Estimated by a model fitted to DFT

Si on Ge's site next to interstitial C in diamond-cubic Ge (Fd-3m) was studied in ML-HSE06 hybrid DFT, where its binding energy (positive if they attract) (Si_Ge(0) + C_i(+1) → Si_Ge–C_i(+1)) equals 0.39 eV.

The F–vacancy pair moving on the Te sublattice in zinc-blende cadmium telluride (F-43m) (q=+1) was studied in estimated r2SCAN meta-GGA, where its migration barrier equals 1.87 eV.

Substitutional Ge complexed with substitutional Pd in silicon-I was studied in ML-estimated HSE06 hybrid DFT, where its binding energy (positive if they attract) (between neutral defects) equals 0.1 eV.

Au migration by the interstitial mechanism in Si2N2O (Cmc21) (orthorhombic, charge 0) was studied in surrogate r2SCAN meta-GGA, where its migration barrier equals 0.53 eV.

N interstitial migration in bixbyite indium(III) oxide (Ia-3) (q=+1) was studied in surrogate HSE06 hybrid DFT, where its migration barrier equals 1.94 eV.

Within surrogate HSE06 hybrid DFT, Li on Ga's site next to Li on Ga's site in zinc-blende GaSb (F-43m) is found to have a binding energy (positive if they attract) (Li_Ga(-2) + Li_Ga(-2) → Li_Ga–Li_Ga(-4)) of -0.98 eV.

Within estimated HSE06 hybrid DFT, Br migration by the vacancy mechanism in AlN (P63mc) (wurtzite, on N's site, paired with a vacancy of N, charge -1) is found to have a migration barrier of 4.9 eV.

Within ML-HSE06 hybrid DFT, the K interstitial complexed with the Ni interstitial in wurtzite gallium(III) nitride (P63mc) is found to have a binding energy (positive if they attract) (between neutral defects) of 0.17 eV.

Within ML-HSE06 hybrid DFT, Ag replacing Si complexed with S replacing Si in zinc-blende SiGe (atomically ordered alloy) is found to have a binding energy (positive if they attract) (Fermi level at mid-gap) of 1.06 eV.

Cr interstitial migration in 3C-silicon carbide (F-43m) (q=0) was studied in ML-predicted r2SCAN meta-GGA, where its migration barrier equals 3.21 eV.

The Ga–vacancy pair moving on the Se sublattice in zinc-blende ZnSe (F-43m) (q=+1) was studied in estimated HSE06 hybrid DFT, where its migration barrier equals 1.83 eV.

Ge replacing Sr complexed with Lu replacing Ti in tetragonal STO was studied in ML-HSE06 hybrid DFT, where its binding energy (positive if they attract) (Ge_Sr(-2) + Lu_Ti(-1) → Ge_Sr–Lu_Ti(-3)) equals 0.05 eV.

Within estimated HSE06 hybrid DFT, P on O's site next to interstitial Be in rutile SnO2 (P42/mnm) is found to have a binding energy (positive if they attract) (Fermi level at mid-gap) of -0.01 eV.

Within surrogate HSE06 hybrid DFT, Fe replacing Al complexed with Ga replacing Al in corundum (aluminum oxide) (remark: shallow levels aren't counted) is found to have a transition level above valence band (-1/-2) of 7.46 eV.

Within surrogate HSE06 hybrid DFT, Ti on Zr's site next to Ti on Zr's site in monoclinic ZrO2 (P21/c) is found to have a binding energy (positive if they attract) (Ti_Zr(0) + Ti_Zr(+1) → Ti_Zr–Ti_Zr(+1)) of 0.17 eV.

Lu replacing Mo complexed with Sc replacing Mo in molybdenite (molybdenum disulphide) (P63/mmc) was studied in ML-predicted HSE06 hybrid DFT, where its binding energy (positive if they attract) (Lu_Mo(-1) + Sc_Mo(-1) + h⁺ → Lu_Mo–Sc_Mo(-1)) equals 0.07 eV.

Ba on B's site next to O on N's site in h-BN (P63/mmc) was studied in ML-predicted HSE06 hybrid DFT (remark: shallow levels aren't counted), where its transition level above valence band (+2/+1) equals 0.12 eV.

Within ML-predicted HSE06 hybrid DFT, Cd replacing La complexed with Mg replacing La in hexagonal lanthana (P-3m1) is found to have a binding energy (positive if they attract) (Cd_La(0) + Mg_La(+1) → Cd_La–Mg_La(+1)) of 0.74 eV.

In on Hf's site next to interstitial N in monoclinic HfO2 (P21/c) was studied in estimated HSE06 hybrid DFT, where its binding energy (positive if they attract) (In_Hf(-1) + N_i(+2) → In_Hf–N_i(+1)) equals 0.93 eV.

Within ML-predicted HSE06 hybrid DFT, Si migration by the interstitial mechanism in LaAlO3 (R-3c) (rhombohedral, charge +4) is found to have a migration barrier of 2.6 eV.

S replacing O complexed with the F interstitial in α-quartz silicon dioxide was studied in ML-estimated HSE06 hybrid DFT (remark: shallow levels aren't counted), where its transition level above valence band (0/-1) equals 3.44 eV.

Within surrogate r2SCAN meta-GGA, Ru interstitial migration in wurtzite zinc(II) oxide (P63mc) (q=+2) is found to have a migration barrier of 1.31 eV.

C replacing O complexed with Nb replacing Ga in β-gallium(III) oxide was studied in ML-HSE06 hybrid DFT (remark: shallow levels aren't counted), where its transition level above valence band (+2/+1) equals 2.57 eV.

Within ML-HSE06 hybrid DFT, a C self-interstitial complexed with the Fe interstitial in diamond (carbon) (remark: shallow levels aren't counted) is found to have a transition level above valence band (0/-1) of 4.08 eV.

Within surrogate HSE06 hybrid DFT, P replacing As complexed with Si replacing Ga in zinc-blende gallium(III) arsenide (F-43m) is found to have a binding energy (positive if they attract) (between neutral defects) of -0.04 eV.

I replacing O complexed with a Sc vacancy in cubic scandia (Ia-3) was studied in ML-predicted HSE06 hybrid DFT, where its binding energy (positive if they attract) (I_O(+1) + v_Sc(0) → I_O–v_Sc(+1)) equals 3.66 eV.

C replacing O complexed with Ta replacing Zr in HZO (Pc) (atomically ordered alloy) was studied in ML-predicted HSE06 hybrid DFT, where its binding energy (positive if they attract) (C_O(-2) + Ta_Zr(-3) → C_O–Ta_Zr(-5)) equals -0.32 eV.

C replacing P complexed with Cd replacing Ga in cubic gallium(III) phosphide was studied in ML-predicted HSE06 hybrid DFT, where its binding energy (positive if they attract) (C_P(-1) + Cd_Ga(-1) + h⁺ → C_P–Cd_Ga(-1)) equals 0 eV.

Within ML-predicted HSE06 hybrid DFT, Zn replacing Si complexed with Zr replacing Si in beta-silicon nitride is found to have a binding energy (positive if they attract) (Fermi level at mid-gap) of 0.17 eV.

Ta interstitial migration in tetragonal stannous oxide (P4/nmm) (q=+2) was studied in surrogate r2SCAN meta-GGA, where its migration barrier equals 1.14 eV.

The S–vacancy pair moving on the O sublattice in bixbyite yttria (Ia-3) (q=+2) was studied in ML-r2SCAN meta-GGA, where its migration barrier equals 1.73 eV.

Within ML-predicted HSE06 hybrid DFT, Ag on Ga's site next to Na on In's site in CuAu-I ordered InGaAs2 (P-4m2) (an ordered alloy) (remark: shallow levels aren't counted) is found to have a transition level above valence band (-1/-2) of 0.28 eV.